| crystal | symmetry | functional | predicted minimum direct band gap [eV] |
|---|---|---|---|
| Ba2ZrSe2Te2 | I4/mmm | ML-r2SCAN+rVV10 | 0.35 |